# Values estimated by a neural network

Compound	Space group	Theory	Remark	Result
amorphous (In₂O₃)₀.₄₆₆(GeO₂)₀.₃₆₆(Ga₂O₃)₀.₀₆₁(ZrO₂)₀.₁₀₇	-	ML-r2SCAN+rVV10	a learned potential made the glass	formation energy per atom -1.94 eV atom⁻¹
(011)-oriented AgRh₃As₂Se₆ surface	P1, triclinic	ML-r2SCAN+rVV10	-	surface energy σ 0.91 J m-2